Approximate values: calculated results with some random noise added.

Evaluating the energy barrier for three-dimensional migration for Ag hopping between interstitial positions in corundum Al2O3 (R-3c, #167, 2+ charge state, unpaired electrons: 1) with approximate HSE06 hybrid DFT gives 1.62 eV.
According to approximate HSE06 hybrid DFT, the metastable charge-state transition level (−1/0) under the CBM for the complex formed by Ga incorporated on the Al sublattice and Ge incorporated on the Al sublattice (Ga_{Al}–Ge_{Al}) in alpha-Al2O3 equals about 2.6 eV.
Using approximate r2SCAN meta-GGA, we find that the grain boundary segregation free energy for Ba solute in hcp Co at 600 K is -1.68 eV.
This section concerns the complex formed by Ba incorporated on the Hf sublattice and a H interstitial defect (Ba_{Hf}–H_{i}) in monoclinic HfO2, whose charge-state transition level (−3/−1) under the CBM in approximate HSE06 hybrid DFT is about 0.6 eV.
The charge-state transition level (+1/+2) referenced to the VBM obtained with approximate r2SCAN meta-GGA for the complex formed by Ga incorporated on the Hf sublattice and Ti incorporated on the Hf sublattice (Ga_{Hf}–Ti_{Hf}) in HfZrO4 (Pc, #7, ordered alloy phase) (remark: the host may rearrange around Ga_Hf–Ti_Hf(+1); the host may rearrange around Ga_Hf–Ti_Hf(+2)) is about -0.5 eV.
Turning to Ir3Si4(100) [Pnma] on top of C(100) [Fd-3m] (remark: this method failed a lab check: a barrier's change between two metals on one substrate), the approximate r2SCAN+rVV10 with HSE06 band edges electron injection barrier amounts to about 4.42 eV.
Approximate r2SCAN meta-GGA puts the binding energy E_b for F_{O}^{•} + Hf_{In}^{•} -> (F_{O}-Hf_{In})^{••} (> 0 is attractive) for the complex formed by F incorporated on the O sublattice and Hf incorporated on the In sublattice (F_{O}–Hf_{In}) in InGaZnO4 (P2/m, #10, ordered alloy phase) at about -0.50 eV.
Modelling La2Pd2O5(110) [P42/m] on a SrAl4O7(100) [C2/c] substrate with approximate r2SCAN+rVV10 with HSE06 band edges, one finds that the conduction-band edge of La2Pd2O5 above that of SrAl4O7 is -1.3 eV.
The approximate r2SCAN (VASP, relaxed) data give the ΔΦ_Bn for P for Ge in plane 1 (site 3, with 2 Ti and 3 Ge as neighbours) at a contact of amorphous Ti0.50Ge0.50 on Ge, sample 1 as -0.04 eV.
System: the junction between Ga0.4375In0.5625As and InP, strained to InP (001); functional: approximate HSE06 + spin-orbit coupling; conduction-band edge of InP above that of In0.5625Ga0.4375As: about 0.23 eV.
For the binding energy E_b for E_F at midgap (> 0 is attractive) of the complex formed by Si incorporated on the Al sublattice and the As vacancy (Si_{Al}–V_{As}) in AlAs (remark: Si_Al–v_As can rearrange into a lower defect), approximate HSE06 hybrid DFT yields 0.23 eV.
Applied to Ga incorporated on the P sublattice (Ga_{P}) in InP (remark: Ga_P(+1) can rearrange into a lower defect), approximate r2SCAN meta-GGA gives the charge-state transition level (0/+1) referenced to the VBM as 0.00 eV.
The valence-band edge of GaP0.0625Sb0.9375 above that of InAs for the junction between GaSb0.9375P0.0625 and InAs, strained to InAs (001), according to approximate HSE06 + spin-orbit coupling, is 0.55 eV.
The approximate HSE06 hybrid DFT number for the metastable donor ionization energy (0/+1) of the complex formed by P incorporated on the C sublattice and P incorporated on the Si sublattice (P_{C}–P_{Si}) in 4H-SiC (P63mc, #186) is about 0.5 eV.
For the binding energy E_b for C_{O}^{••••} + Ti_{Al}^{•} -> (C_{O}-Ti_{Al})^{•••••} (> 0 is attractive) of C on O's site next to Ti on Al's site in alpha-Al2O3 (R-3c) (remark: C_O–Ti_Al(+5) may not be converged; C_O(+4) may not be converged), approximate HSE06 hybrid DFT yields about -1.1 eV.
Evaluating the rigid work of separation for Ag3Rh deposited on amorphous ZrO2 (remark: a learned potential made the glass) with approximate r2SCAN meta-GGA gives 0.9 J/m^2.
